Rough figures, taken from calculations and perturbed at random.

Turning to substitutional Cd on the Al, Ga or In site at the In0.5Al0.5P/In0.5Ga0.5P(001) heterointerface (0.78×10¹⁴ per cm²), the approximate r²SCAN bulk-to-interface segregation energy ΔE_seg (In0.5Ga0.5P bulk reference) amounts to about 0.10 eV.
As for Mg in place of Ga or In at the interface of In0.5Ga0.5As on InP(001) (1.43×10¹⁴ per cm²), the E(Ga site, bulk In0.5Ga0.5As) − E(main interface site) with approximate r²SCAN comes out at -0.1 eV.
The value we adopt for the approximate HSE metastable (3+/2+) charge transition level below the CBM of the Li-N pair (LiMg–NO) in magnesia (Fm-3m, cubic) is about 4.9 eV.
For Mg substituting for Ga or In at the In0.5Ga0.5P/GaAs(001) interface (0.78×10¹⁴ per cm²), the bulk-to-interface segregation energy ΔE_seg (GaAs bulk reference) at the approximate r²SCAN level of theory is -0.17 eV.
With approximate r²SCAN, the bulk-to-interface segregation energy ΔE_seg (Si0.75Ge0.25 bulk reference) for the Li interstitial at the interface between Si0.75Ge0.25 and the Si(110) substrate (0.6×10¹⁴ per cm²) (remark: the alloy is an ordered stand-in) is 0.0 eV.
With the approximate HSE functional, the (0/2-) charge transition level below the CBM for As on Si's site next to interstitial H in α-quartz SiO2 (P3221) works out to 1.0 eV.
Applied to interfacial N-site Sb in the In0.25Ga0.75N/GaN(0001) heterostructure (2.85×10¹⁴ per cm²), approximate r²SCAN gives the bulk-to-interface segregation energy ΔE_seg (In0.25Ga0.75N bulk reference) as -0.21 eV.
The table lists the approximate HSE06 + spin-orbit coupling segregation energy relative to the bulk for the B-for-Si substitution at plane 4, site 4 (4-fold coordinated by Si) in a-Ti0.50Si0.50-on-Si contact sample 1 as about -0.88 eV.
The approximate r²SCAN value of the metastable (-/2-) charge transition level above the VBM for Sn on Hf's site next to interstitial Cu in monoclinic HfO2 (P21/c) is about 4.33 eV.
